Task: estimate the ML-r²SCAN result for tetragonal SrCu3P in P4/nmm, #129.
Answer: Drude plasma energy ħΩ_p 4.1 eV

Q: What does ML-r²SCAN give for amorphous Si53Zr30Ga11In6 oxide (remark: a learned potential made the glass)?
A: The static dielectric constant is 9.

Q: What does ML-r²SCAN give for Ba2Zn3SiGe4 in P-4m2?
A: The formation enthalpy is -0.4 eV/atom.

Task: estimate the ML-r²SCAN result for YIn2 in Cmmm.
Answer: Drude plasma energy ħΩ_p 4.4 eV

Task: estimate the ML-r²SCAN+rVV10 result for orthorhombic Mg3P8Te3 in Pnna, #52.
Answer: electron effective mass 0.6 m_0

Q: What does ML-r²SCAN+rVV10 give for orthorhombic RbHPo in Amm2, #38?
A: The formation enthalpy is -0.6 eV/atom.

Task: estimate the ML-r²SCAN with HSE06's shift result for amorphous TiO2/Nb2O5-doped HfO2 (10.9 mol% TiO2 and 9.3 mol% Nb2O5) (remark: a learned potential made the glass; this method failed a lab check).
Answer: predicted optical gap E_opt from Tauc extrapolation 4.3 eV

Task: estimate the ML-r²SCAN+rVV10 result for orthorhombic NaTlSiS3 in Pmma, #51.
Answer: effective mass of holes 1.0 m_0